# Properties predicted by machine learning (not calculations)

## aluminum nitride (10-10) with a zirconium monogermanide overlayer
ML-r2SCAN with HSE06 band edges results
remark: this method failed a lab check
electron barrier: 2.35 eV

## interface between Hf₃Tl and a-Al₂O₃
ML-r2SCAN meta-GGA results
remark: a learned potential made the glass; this method failed a lab check
effective work function: 3.76 eV